Surrogate-model predictions

## ZnSe(110) with a bcc W(111) overlayer
estimated r2SCAN+rVV10 results
remark: this method failed a lab check: work of separation
ideal work of separation (W_sep): 2.1 J/m2

## SrSnO₃(010) with a PdSe₂(001) overlayer
estimated r2SCAN+rVV10 results
ideal work of separation (W_sep): 0.64 J/m2

## TmAu(110) with a TaIr₃(100) overlayer
estimated r2SCAN+rVV10 results
ideal work of separation (W_sep): 4.04 J/m2

## RbDyO₂(101̄4) with a Bi₄Se₃(0001) overlayer
estimated r2SCAN+rVV10 results
remark: this method failed a lab check: work of separation
ideal work of separation (W_sep): 0.43 J/m2